Estimates, from a fitted model

Columns: ML-estimated atomic volume [Å³ per atom]; ML-estimated bulk modulus [GPa]; ML-estimated ΔH_f [eV per atom]; ML-estimated fusion temperature [kelvin]; ML-estimated thermal conductivity λ [W/(cm K)]
Cs3Ge2 | 43 13.8 -0.30 786 0.0049
Rb4CdI6 [P4/mnc, #128] | 44 11.0 -1.47 757 0.0042
Ag4H14C28S2O2F2 | 11.7 15.4 -0.01 620 0.021
MnSeBr | 26 20.8 -0.83 952 0.017
Eu3In15Pt2 | 24 59 -0.49 1124 0.24
La0.9Sm0.1HC3O6 | 11.7 48.4 -1.84 933 0.023
Na3GdCa3P3O15 | 12.7 87 -3.06 1635 0.018
Cs2TiCu2Te4 | 32 23.3 -0.81 1201 0.008